Learned estimates of DFT results for possibly hypothetical materials.

Formula & Symmetry & System & Theory & Remark & Result \\
\hline
Mg2Sn2As3P & C2 & substitutional Al on the Sn site (AlSn), optimal growth conditions for forming the defect & ML-r²SCAN+rVV10 with HSE06 band edges & further charges may be stable & formation energy (E_F = E_g/2) 0.65 eV \\
MgBeO2 & Pna21 & - & ML-HSEsol & - & optical permittivity ε_opt 2.82 \\
La2Fe & Pnma & (1 0 1) facet & ML-RPBE & - & RPBE E_ad(CO) -2.02 eV \\
AuInIr2 & P3 & - & ML-r²SCAN+rVV10 & - & compression modulus 210 GPa \\